Machine-learning estimates, not calculations

## P-3m1 ZrTe2(0001) on C2/m HgCdO2(100)
ML-estimated r2SCAN+rVV10 results
remark: this method failed a lab check: work of separation
separation work: 0.44 J m-2

## Y2C3 (100)/Sr2Sn (001) junction
ML-estimated r2SCAN+rVV10 results
remark: this method failed a lab check: work of separation
separation work: 1.13 J m-2

## TbHg (100)/LaH2 (110) junction
ML-estimated r2SCAN+rVV10 results
separation work: 1.84 J m-2

## CoCr2O4 (110)/CdSnP2 (110) junction
ML-estimated r2SCAN+rVV10 results
separation work: 1.18 J m-2

## Pd (001)–aluminium diboride-structured YB2 (10−11) interface
ML-estimated r2SCAN+rVV10 results
remark: this method has passed no lab check, and failed one on pairs that react
ideal work of separation (W_sep): 3.83 J m-2

## IrGe (011)/LiF (100) junction
ML-estimated r2SCAN+rVV10 results
remark: this method failed a lab check: work of separation
separation work: 0.39 J m-2

## P63/mmc Lu(10-10) on I-42m Cu2WS4(001)
ML-estimated r2SCAN+rVV10 results
remark: this method failed a lab check: work of separation
separation work: 2.3 J m-2

## HfN (100)/Sr (10-11) junction
ML-estimated r2SCAN+rVV10 results
separation work: 0.99 J m-2

## K2PtS2 (001)/K2PdCl4 (001) junction
ML-estimated r2SCAN+rVV10 results
separation work: 0.8 J m-2

## cubic CuI (100)/PbZrO3 (001) junction
ML-estimated r2SCAN+rVV10 results
separation work: 0.69 J m-2

## ZrB2 (0001)/Mo2C (010) junction
ML-estimated r2SCAN+rVV10 results
separation work: 5.31 J m-2

## Cmc21 Sr2Nb2O7(010) on Fm-3m LuN(100)
ML-estimated r2SCAN+rVV10 results
separation work: 0.99 J m-2

## SrTl (100)/CuPN2 (101) junction
ML-estimated r2SCAN+rVV10 results
remark: this method failed a lab check: work of separation
separation work: 2.69 J m-2

## WC (10-10)/wurtzite CuI (0001)B junction
ML-estimated r2SCAN+rVV10 results
remark: this method failed a lab check: work of separation
separation work: 0.41 J m-2

## NaErS2 (10-14)/LaOCl (001) junction
ML-estimated r2SCAN+rVV10 results
separation work: 0.7 J m-2

## RhSi (110)/W2C (010) junction
ML-estimated r2SCAN+rVV10 results
separation work: 4.01 J m-2

## CaS (100)/KDyS2 (0001) junction
ML-estimated r2SCAN+rVV10 results
separation work: 0.22 J m-2

## TmIn3 (111)/PbO (100) junction
ML-estimated r2SCAN+rVV10 results
remark: this method failed a lab check: work of separation
separation work: 0.53 J m-2

## Co2AlSi2 (0001)/Nb3Sn (111) junction
ML-estimated r2SCAN+rVV10 results
separation work: 3.76 J m-2

## Pd3Sn (110)/NbIr3 (111) junction
ML-estimated r2SCAN+rVV10 results
separation work: 3.81 J m-2

## Sr2NBr (10-14)/LiAlSi (110) junction
ML-estimated r2SCAN+rVV10 results
separation work: 0.89 J m-2

## AlP (110)/BaSe (100) junction
ML-estimated r2SCAN+rVV10 results
separation work: 0.4 J m-2

## GdScO3 (001)/Sb2S3 (100) junction
ML-estimated r2SCAN+rVV10 results
separation work: 0.6 J m-2

## Ni3Sn4 (100)/KO (110) junction
ML-estimated r2SCAN+rVV10 results
remark: this method failed a lab check: work of separation
separation work: 1.1 J m-2